A fitted model's guesses (not calculations):

| Crystal | Theory | Remark | n-SBH [eV] |
|---|---|---|---|
| P4/mmm MnPd(101) on P63mc AlN(11-20) | ML-r2SCAN+rVV10 with HSE06 band edges | this method failed a lab check | 2.94 |
| Na(110) (Im3̄m)/Si₃Ge(112) (P4̄m2) [diamond structure (110)] interface | ML-r2SCAN+rVV10 with HSE06 band edges | this method failed a lab check | 0.51 |
| Ti₃AlN(100) (Pm3̄m)/CaPdF₆(112̄0) (R3̄) interface | ML-r2SCAN+rVV10 with HSE06 band edges | this method failed a lab check | 0.90 |
| Pt(110) (Fm3̄m)/SiO₂(001) (I4̄2d) interface, fit 2 | ML-r2SCAN+rVV10 with HSE06 band edges | this method failed a lab check | 4.24 |
| YB₆(110) (Pm3̄m)/SrSe(100) (Fm3̄m) interface | ML-r2SCAN+rVV10 with HSE06 band edges | this method failed a lab check | 0.87 |
| Ag(100) (Fm3̄m)/HfS₂(0001) (P3̄m1) interface | ML-r2SCAN+rVV10 with HSE06 band edges | this method failed a lab check | 0.23 |
| Zr₃Te(110) (I4̄)/Ba₃P₄(110) (Fdd2) interface | ML-r2SCAN+rVV10 with HSE06 band edges | this method failed a lab check | 0.20 |
| HfN(100) (Fm3̄m)/SrTiO₃(100) (Pm3̄m) interface | ML-r2SCAN+rVV10 with HSE06 band edges | this method failed a lab check | 0.08 |
| NiB(010) (Cmcm)/Sb₂S₃(100) (Pnma) interface | ML-r2SCAN+rVV10 with HSE06 band edges | this method failed a lab check | 0.63 |
| I41md TaAs(101) on F-43m BN(110) | ML-r2SCAN+rVV10 with HSE06 band edges | this method failed a lab check | 2.96 |
| Ti₅Si₃(101̄0) (P6₃/mcm)/AlGaAs₂(100) (P4̄m2) [zincblende (110)] interface | ML-r2SCAN+rVV10 with HSE06 band edges | this method failed a lab check | 0.85 |
| MnAs(101̄0) (P6₃/mmc)/GeAsSe(001) (Pnna) interface | ML-r2SCAN+rVV10 with HSE06 band edges | this method failed a lab check | 0.89 |
| TaB₂(101̄1) (P6/mmm)/CaF₂(111) (Fm3̄m) interface | ML-r2SCAN+rVV10 with HSE06 band edges | this method failed a lab check | 3.20 |
| PtTe(0001) (R3̄m)/BaMg₂P₂(0001) (P3̄m1) interface | ML-r2SCAN+rVV10 with HSE06 band edges | this method failed a lab check | 1.34 |
| TiB(101) (Pnma)/Mg₃NF₃(100) (Pm3̄m) interface | ML-r2SCAN+rVV10 with HSE06 band edges | this method failed a lab check | 1.78 |
| R-3m LiPb(11-20) on I41/a AgTcO4(001) | ML-r2SCAN+rVV10 with HSE06 band edges | this method failed a lab check | 0.21 |